SrIn2CuPd4 (space group R-3m) | ML-r2SCAN | interband contribution to ε_2 at 1 eV: 16.8
CoSi3P3 (space group Cm) | ML-HSE06 | birefringence magnitude: 0.118
CaCo6Ge4 (space group P-6m2) | ML-r2SCAN | total magnetic moment per atom: 0.000 μ_B/atom
KNb4AlMo4O20 (space group P1) | ML-r2SCAN | valence band DOS mass: 7.1 m_e
BaNa4Ge2Cl10 (space group P-31m) | ML-r2SCAN+rVV10 | slope of E_g versus pressure: -62 meV/GPa
La2NiIrN (space group I4/m) | ML-r2SCAN | reflectance at the dip: 45.2 %
KIrTe (space group P4/nmm) | ML-r2SCAN | total magnetic moment per atom: 0.000 μ_B/atom
Li2SnRhF8 (space group Cmmm) | ML-r2SCAN shifted to the HSE06 gap | ideal solar cell efficiency for a 0.5 μm thick absorber with direct absorption only: 2.2 %